According to ML-r2SCAN, orthorhombic MgCa3Sn6 (Cmcm) has a formation energy with spin-orbit coupling of -0.44 eV/atom.
At the ML-r2SCAN level, orthorhombic BaCoO3 (Cmcm) shows a formation energy with spin-orbit coupling of -1.89 eV/atom.